Estimated by a model fitted to DFT

compound & method & remark & work of separation [J/m²] \\
\hline
Co2MnSi(110)/PtP2(110) & ML-r²SCAN+rVV10 & this method failed a lab check: work of separation & 3.14 \\
Cu(100)/HfO2(001) (Pbca) & ML-r²SCAN+rVV10 & this method failed a lab check: work of separation & 1.31 \\
Cmcm NiB(111) on Pmn21 Ag3PSe4(010) & ML-r²SCAN+rVV10 & this method failed a lab check: work of separation & 0.94 \\
Nb(110)/WC-terminated W2C(110) & ML-r²SCAN+rVV10 & this method has passed no lab check, and failed one on pairs that react & 4.92 \\
KSmS2(10-14)/BiInO3(110) & ML-r²SCAN+rVV10 & - & 0.81 \\
Co(0001)/C54-type TiSi2(111) & ML-r²SCAN+rVV10 & this method has passed no lab check, and failed one on pairs that react & 3.47 \\
P-3m1 Ge2As2Te5(0001) on Pnma BaCu2Se2(101) & ML-r²SCAN+rVV10 & - & 0.45 \\
Cs(100)/LaZn(100) & ML-r²SCAN+rVV10 & - & 0.61 \\
Pt6Si5(001)/Re(10-10) & ML-r²SCAN+rVV10 & - & 4.61 \\
P-3m1 Sc2C(01-11) on P63/mmc NiSb(10-10) & ML-r²SCAN+rVV10 & - & 2.16 \\
LaPt2(110)/Sr3V2O8(01-12) & ML-r²SCAN+rVV10 & this method failed a lab check: work of separation & 1.5 \\
Pnma NiGe(101) on P6322 Ni3N(0001) & ML-r²SCAN+rVV10 & - & 3.87 \\
P63/mmc Tb(10-10) on Cmcm NiB(010) & ML-r²SCAN+rVV10 & - & 3.32 \\
NbB2(0001)/AgInSe2(103) & ML-r²SCAN+rVV10 & this method failed a lab check: work of separation & 3.02 \\
TiH2(112)/W2C(010) & ML-r²SCAN+rVV10 & - & 3.43 \\
LuIr2(110)/NdSe(100) & ML-r²SCAN+rVV10 & - & 2.6 \\
Pd(111)/InTaO4(−111) & ML-r²SCAN+rVV10 & this method failed a lab check: a work of adhesion's change between two substrates & 1.26 \\
Fm-3m Fe3Si(110) on Pm-3m ScAl3(100) & ML-r²SCAN+rVV10 & - & 3.35 \\
I4/mmm MoSi2(101) on P-3m1 Ge2As2Te5(0001) & ML-r²SCAN+rVV10 & this method failed a lab check: work of separation & 1.08 \\
FePt(101)/AlF3(0001) & ML-r²SCAN+rVV10 & this method failed a lab check: work of separation & 0.63 \\
Cu(111)/GaN(10−10) & ML-r²SCAN+rVV10 & this method failed its lab check & 1.95 \\
P42/mnm MoO2(100) on Pm-3n V3Sb(110) & ML-r²SCAN+rVV10 & - & 4.12 \\
Hf2Si(001)/SrMg2Sb2(10-11) & ML-r²SCAN+rVV10 & this method failed a lab check: work of separation & 1.6 \\
Ni3B(010)/Ni3Si(111) & ML-r²SCAN+rVV10 & - & 4.88 \\
TaB2(10-12)/TiSi(001) & ML-r²SCAN+rVV10 & - & 4.43 \\
HfW2(111)/Pr2O2S(0001) & ML-r²SCAN+rVV10 & this method failed a lab check: work of separation & 1.97 \\
Mo(110)/VB(111) & ML-r²SCAN+rVV10 & this method has passed no lab check, and failed one on pairs that react & 5.2 \\
Ti3InN(100)/YMg(110) & ML-r²SCAN+rVV10 & - & 2.29 \\
Mo3B2(100)/Sn(101) & ML-r²SCAN+rVV10 & - & 3.21 \\
Ti(0001) on GaN(11−20) (wurtzite structure) & ML-r²SCAN+rVV10 & this method failed its lab check & 3.58 \\
Fe(100)/TiO2(100) (P42/mnm) & ML-r²SCAN+rVV10 & this method failed a lab check: work of separation & 1.61 \\
IrO2(110)/cubic CdSe(110) & ML-r²SCAN+rVV10 & this method failed a lab check: work of separation & 1 \\